Surrogate-model predictions

* monoclinic hafnia in P21/c, molybdenum-vacancy pair (Mo_Hf–v_Hf): ML-estimated DFT-HSE06 binding energy E_b for Mo_Hf (q = +2) + v_Hf (q = 0) ⇌ (Mo_Hf–v_Hf) (q = +2) (energy released on pairing) -0.06 eV
* 3C-SiC in F-43m, N on C's site next to Ti on Si's site: ML-DFT-HSE06 binding energy E_b for N_C (q = +1) + Ti_Si (q = 0) ⇌ (N_C–Ti_Si) (q = +1) (energy released on pairing) 0.44 eV